Estimates for ideal, clean interfaces

| Formula | Functional | Remark | Result |
|---|---|---|---|
| I4/mmm Pa(110)/Pm-3m TiRe(100) junction | ML-estimated r²SCAN+rVV10 | - | work of separation per unit area 5.84 J/m2 |
| Im-3m K(100) on Ibam Ti6Ge5(010) | ML-estimated r²SCAN+rVV10 | - | work of separation per unit area 1 J/m2 |
| Rh(001) on LaOCl(001) (matlockite structure) | ML-estimated r²SCAN+rVV10 | this method failed a lab check: a work of adhesion's change between two substrates | interface separation energy 0.89 J/m2 |
| AgMg(110)/Mo2N(101) (anti-anatase type) | ML-estimated r²SCAN+rVV10 | this method has passed no lab check, and failed one on pairs that react | interface separation energy 2.72 J/m2 |